Learned estimates of DFT results for real and hypothetical materials

ScNi₃ [Pm3̄m, No. 221]
functional: ML-r2SCAN meta-GGA
bulk resistivity at room temperature: 11 uOhm cm

Ta4CoC2 [P-3m1]
functional: ML-DFT (PBEsol)
bulk resistivity at room temperature: 58 uOhm cm

Au₃Sn [P6₃/mmc, No. 194]
functional: ML-r2SCAN meta-GGA
bulk resistivity at room temperature: 16 uOhm cm

CuAgAuAl [F4̄3m, No. 216]
functional: ML-PBEsol+SOC
bulk resistivity at room temperature: 6 uOhm cm

NbRu₅Si₄ [P1, No. 1]
functional: ML-r2SCAN meta-GGA
bulk resistivity at room temperature: 103 uOhm cm

Zr₄P₃ [C2/m, No. 12]
functional: ML-r2SCAN meta-GGA
bulk resistivity at room temperature: 69 uOhm cm

Ba₂SrY₃Al₈PtAu [Pmm2, No. 25]
functional: ML-r2SCAN meta-GGA
bulk resistivity at room temperature: 57 uOhm cm

TaSiGeC9 [P4/mmm]
functional: ML-r2SCAN meta-GGA
bulk resistivity at room temperature: 22 uOhm cm

HoAuAl [Pnma, No. 62]
functional: ML-r2SCAN meta-GGA
bulk resistivity at room temperature: 39 uOhm cm

Sc₈Si₃N [R3̄m, No. 166]
functional: ML-r2SCAN meta-GGA
bulk resistivity at room temperature: 80 uOhm cm

VFe₂Ni [P4/mmm, No. 123]
functional: ML-DFT (PBEsol)
bulk resistivity at room temperature: 16 uOhm cm

Y₃PtAl₃Ir₂ [P6̄2m, No. 189]
functional: ML-r2SCAN meta-GGA
bulk resistivity at room temperature: 45 uOhm cm

Sc9In3O2 [P-3m1]
functional: ML-r2SCAN meta-GGA
bulk resistivity at room temperature: 61 uOhm cm

Li₂Ti₂MgSiZr₃N₈ [P3m1, No. 156]
functional: ML-DFT (PBEsol)
bulk resistivity at room temperature: 44 uOhm cm

Cs2Au [R3m]
functional: ML-PBEsol+SOC
bulk resistivity at room temperature: 49 uOhm cm

barium digermanide (BaGe₂) [P3̄m1, No. 164]
functional: ML-r2SCAN meta-GGA
bulk resistivity at room temperature: 55 uOhm cm

Mg₂Ag₆In [P4₂/mnm, No. 136]
functional: ML-r2SCAN meta-GGA
bulk resistivity at room temperature: 7 uOhm cm

LaFeAg₂ [Cmcm, No. 63]
functional: ML-r2SCAN meta-GGA
bulk resistivity at room temperature: 61 uOhm cm

Al₂C [I4₁/amd, No. 141]
functional: ML-r2SCAN meta-GGA
bulk resistivity at room temperature: 18 uOhm cm

Hf5Sb3 [P4/mmm]
functional: ML-DFT (PBEsol)
bulk resistivity at room temperature: 45 uOhm cm

TaNiRhIr [Pmmm, No. 47]
functional: ML-r2SCAN meta-GGA
bulk resistivity at room temperature: 15 uOhm cm

YCr₃C₄ [Cmmm, No. 65]
functional: ML-DFT (PBEsol)
bulk resistivity at room temperature: 102 uOhm cm

ScPtAs [P6₃/mmc, No. 194]
functional: ML-PBEsol+SOC
bulk resistivity at room temperature: 53 uOhm cm

Li₆Al₂Ag [P3̄m1, No. 164]
functional: ML-r2SCAN meta-GGA
bulk resistivity at room temperature: 14 uOhm cm